Compound	Symmetry	Functional	Distance to the next conduction band [eV]
SrHfGe2S7	P-1	ML-r²SCAN	0.11
Sr2B2O5	P-1	ML-r²SCAN	1.17
ZnCu2SiS4	P-1	ML-r²SCAN	0.48
LaAgBaTe2Se	Cmcm	ML-r2SCAN+rVV10	0.29